Approximate values from a learned model for materials that may not exist (not calculations).

We ran ML-HSE06+SOC on the interface of Mg0.6875Cd0.3125S with AlP, strained to Ge (110) (remark: this method failed a lab check) and found that its VBO (Cd0.3125Mg0.6875S relative to AlP) is -1.45 eV. We ran an ML model of the study of adsorption in HSE06 (starting from r²SCAN's structures) on the Na3S4 (0001) surface (R-3m, no. 166) and found that its adsorption energy E_ads of CO calculated with the HSE06 hybrid functional is -0.22 eV. When hydrogen in an interstitial position in ReK3N3 (P21/c, no. 14) is calculated with an ML model of the study of a defect (r²SCAN, against HSE06's band edges) (remark: further charges may be stable), the mid-gap defect formation energy in the most favourable chemical-potential limit is 1.29 eV. When Ni3Ge in contact with 3C-SiC(110) is calculated with ML-r2SCAN, the interfacial energy is 1.88 J/m². When amorphous SiO2/HfO2 with a mixed-oxide dipole layer (75% Ho, 25% Nb) is calculated with ML-r2SCAN (remark: a learned potential made the glass; this method failed a lab check; the HfO2 is largely crystalline), the change in threshold voltage is -0.228 V. We ran ML-HSE06 on C13Na13N3O2S (R3, no. 146) and found that its estimated electronic band gap is 3.37 eV. When CsF(100) [Fm-3m] grown on ZrO2(110) [Fm-3m], lattice match 2 is calculated with ML-r²SCAN+rVV10 with HSE06 band edges, the VBO (CsF relative to ZrO2) is -2.47 eV. When Ca2ZnSbP (P21/m) is calculated with ML-r²SCAN+rVV10, the electron effective mass m* is 0.68 m₀. When Ag vacancy in Ag2GaAlS4 (I-4) is calculated with ML-DD-RSH-CAM (remark: further charges may be stable), the (0/1−) charge transition level above the VBM is 0.30 eV. We ran ML-r2SCAN on glassy Al10Co78Si3Y9 (remark: a learned potential made the glass) and found that its mass per unit volume is 7.41 g/cm³. When Sc5Si3 in contact with N-terminated diamond(001) is calculated with ML-r2SCAN, the interfacial energy is 1.35 J/m². We ran ML-r²SCAN+rVV10 with HSE06 band edges on Mg vacancy in MgSe (Fm-3m) (remark: further charges may be stable) and found that its (0/1−) charge transition level above the VBM is 0.52 eV.